Al5CrFe6Au (Pmc21)
functional: ML-DFT-r2SCAN
plasma energy ħω_p: 2.82 eV